compound & symmetry & case & method & remark & result \\
\hline
monoclinic K$_3$Co(CO)$_6$ & P2$_1$/c & - & ML-r²SCAN & - & conduction-band effective mass 17.9 mₑ \\
BiSb3S6 & R3m & - & ML-r²SCAN+rVV10 & without LO-TO splitting & highest Γ-point phonon frequency 303 cm^-1 \\
orthorhombic Rb$_2$NaVSe$_4$ & Fddd & neutral sodium monovacancy, Na-rich growth conditions & ML-r²SCAN+rVV10 & - & energy of formation 3.15 eV \\
a-Ti$_{0.6}$N$_{0.4}$O$_{1.8}$ on GaN & - & - & ML-r²SCAN with hybrid band edges & a learned potential made the glass; this method failed a lab check & conduction-band offset (insulator minus the semiconductor) 0.75 eV \\
non-crystalline Co$_{0.89}$Mg$_{0.11}$ & - & - & ML-r²SCAN & a learned potential made the glass; the modulus is about 15% above a fully relaxed glass's & E-modulus 137 GPa \\
P-6m2 ZrTe(10-10) on P-4m2 AlGaAs2(112) [zincblende (110)] & - & - & ML-r²SCAN+rVV10 & this method failed a lab check & W$_{sep}$ 0.31 J m-2 \\
PtZn contact to GaAs(110) & - & - & ML-r²SCAN with HSE06 band edges & this method failed a lab check & Φ$_{Bn}$ 0.64 eV \\
a-In$_2$Ge$_2$O$_7$ on GaN & - & - & ML-r²SCAN with hybrid band edges & a learned potential made the glass; this method failed a lab check & conduction-band offset (insulator minus the semiconductor) -0.64 eV \\
Cs3NbF8 & P63mc & - & ML-r²SCAN & - & conduction-band effective mass 43 mₑ \\
TiCaBO$_x$N$_y$ glass (Ti:Ca:B = 56:31:13, O:N = 69:31) & - & - & ML-r²SCAN with HSE06's shift & a learned potential made the glass; this method failed a lab check & predicted band gap energy by the Tauc method 3.47 eV \\
trigonal Na$_2$Sn$_2$Ge$_2$O$_7$ & P$\bar{3}$ & sodium monovacancy & ML-r²SCAN with HSE06 band edges & further charges may be stable & (1+/0) charge transition level above the VBM 0.07 eV \\
PdSn3 on AlN(10-10) & - & - & ML-r²SCAN with HSE06 band edges & this method failed a lab check & Φ$_{Bn}$ 2.71 eV \\
P63/mmc BN(0001) on I-42m Zr3GeO8(101) & - & - & ML-r²SCAN+rVV10 with HSE06 band edges & - & valence-band offset (film minus the substrate) 0.45 eV \\
YAl$_{0.5}$In$_{0.5}$O$_3$/LaAl$_{0.75}$In$_{0.25}$O$_3$ heterostructure, coherently strained to (001)-oriented SrTiO$_3$ & - & - & an ML model of a dielectric-dependent hybrid + SOC & this method failed a lab check & valence-band offset (first layer minus the second layer) -0.14 eV \\
CsNdGe3Te5S3 & Cc & C on Te's site & ML-r²SCAN+rVV10 with HSE06 band edges & further charges may be stable; 4f levels left out & (0/1−) charge transition level above the VBM 0.89 eV \\
monoclinic Bi$_5$Se$_3$S$_2$O$_{20}$F$_5$ & C2/m & - & ML-HSE06 & - & high-frequency relative permittivity 3.41 \\
tetragonal ZrIr$_2$As$_7$ & I4/mmm & - & ML-r²SCAN+rVV10 & - & elastic shear modulus 72 GPa \\
tetragonal InPTe$_4$ & P$\bar{4}$2c & - & ML-r²SCAN+rVV10 & - & hole mass 0.73 mₑ \\
tetragonal Mg$_2$NiO$_4$ & P4$_1$22 & - & ML-r²SCAN & - & hole mass 4.8 mₑ \\
β-Ga2O3/β-Al0.25Ga1.75O3 on β-Al1.5Ga0.5O3(−201) & - & - & an ML model of a dielectric-dependent hybrid + SOC & this method failed a lab check & valence-band offset (first layer minus the second layer) 0.03 eV \\
PdH contact to GaAs(001) & - & - & ML-r²SCAN & - & interfacial energy σ 0.12 J m-2 \\
K2LiAlCl6 & Fm-3m & - & ML-HSE06 & - & predicted E$_g$ 5.73 eV \\
In$_{0.63}$Sn$_{0.25}$Al$_{0.12}$O$_{1.625}$ glass & - & - & ML-r²SCAN+rVV10 & a learned potential made the glass & E-modulus 116 GPa \\
PdSi2 & I4/mmm & Si migration by the vacancy mechanism, path: the easiest & ML-r²SCAN on a learned potential's paths & - & E$_m$ 0.42 eV \\
orthorhombic SrMgGa$_2$(010) slab & Pnma & - & an ML model of the study of adsorption in HSE06+D4 (starting from r²SCAN's structures) & - & adsorption energy ΔE_O calculated with HSE06+D4 -1.81 eV \\
monoclinic BiNi$_2$BAs$_2$O$_{10}$ & P2$_1$/m & - & ML-r²SCAN+U & without LO-TO splitting & highest Γ-point phonon frequency 1032 cm^-1 \\
tetragonal Sr$_3$Lu$_2$O$_6$(110) slab & I4/mmm & - & ML-r²SCAN & - & E$_{vac}$ − E$_{VBM}$ 4.26 eV \\
amorphous Al62Ge28Ga10 oxide & - & - & ML-r²SCAN+rVV10 & a learned potential made the glass & E-modulus 130 GPa \\
SrHf$_{0.5}$Ge$_{0.5}$O$_3$/KTaO$_3$ heterostructure, coherently strained to (001)-oriented KNbO$_3$ & - & - & an ML model of a dielectric-dependent hybrid + SOC & this method failed a lab check & conduction-band offset (second layer minus the first layer) -2.88 eV \\
Si–N glass (77 at.% Si and 23 at.% N, 2.618 g/cc) & - & - & ML-r²SCAN+rVV10 & a learned potential made the glass & E-modulus 150 GPa \\
orthorhombic Mg$_5$Tl$_2$ & Ibam & - & ML-r²SCAN & - & E$_f$ -0.07 eV/atom \\
TlPaTiO5 & C2/c & - & ML-r²SCAN & - & conduction-band effective mass 18.0 mₑ \\